Task: estimate the ML-r2SCAN result for LaPd2Bi [Pmmn].
Answer: interband ε2 (1 eV) 30.6

Q: What does ML-r2SCAN give for YPd9Ga2 [P4/mmm, no. 123]?
A: The interband ε2 (1 eV) is 33.6.

Q: What does ML-r2SCAN give for Y2Cu3LiBi4 [P-4m2]?
A: The interband ε2 (1 eV) is 22.5.

Task: estimate the ML-r2SCAN result for ZrIrZnIn [Cm].
Answer: interband ε2 (1 eV) 26.5

Q: What does ML-r2SCAN give for CaHfSc17 [R3m, no. 160]?
A: The interband ε2 (1 eV) is 34.5.

Task: estimate the ML-r2SCAN result for Nb2CoRu5B2 [P4/mbm, no. 127].
Answer: interband ε2 (1 eV) 29.9

Task: estimate the ML-r2SCAN result for MnCoPtZn [F-43m, no. 216].
Answer: interband ε2 (1 eV) 24.9

Q: What does ML-r2SCAN give for La2Fe2SnGeC [Cm, no. 8]?
A: The interband ε2 (1 eV) is 25.7.

Task: estimate the ML-r2SCAN result for YZn9Ba2 [R-3m, no. 166].
Answer: interband ε2 (1 eV) 43.4

Q: What does ML-r2SCAN give for LaYZnGa2Hg [P-1, no. 2]?
A: The interband ε2 (1 eV) is 30.9.

Task: estimate the ML-r2SCAN result for TaSbAu [P-6m2, no. 187].
Answer: interband ε2 (1 eV) 21.9

Task: estimate the ML-r2SCAN result for Mo3Zr4Bi2 [C2, no. 5].
Answer: interband ε2 (1 eV) 36.2